Pd$_{2}$S (space group #62); ML-r2SCAN; energy of the lowest-lying plasmon: 18.6 eV
Mn$_{4}$CaSr$_{6}$O$_{13}$ (space group #4); ML-r2SCAN+U; E(VB) − E(VB−1) in the spin channel of the valence-band maximum: 0.001 eV